| formula | theory | remark | electron barrier [eV] |
|---|---|---|---|
| single-layer WSe2/a-Y0.7Si0.3O1.65 interface | ML-r²SCAN with hybrid band edges | a learned potential made the glass; this method failed a lab check | 2.52 |
| SiGe/a-Si0.6Hf0.4O2 interface | ML-r²SCAN with hybrid band edges, after melting in r²SCAN | this method failed a lab check | 2.83 |
| 4H-SiC/a-Mg0.7Ta0.3O1.45 interface | ML-r²SCAN with hybrid band edges | a learned potential made the glass; this method failed a lab check | 0.51 |
| GaN/a-Be0.9Ti0.1O1.1 interface | ML-r²SCAN with hybrid band edges | a learned potential made the glass; this method failed a lab check | 2.03 |